Machine-learning estimates, not calculations

At the estimated HSE06 level, the complex formed by Ga substituting for Ti and Sc substituting for Ti (Ga(Ti)–Sc(Ti)) in rutile titanium dioxide (space group P4_2/mnm) shows a complex binding energy (Ga(Ti)[0] + Sc(Ti)[0] -> (Ga(Ti)–Sc(Ti))[0], positive if bound) of 0.51 eV.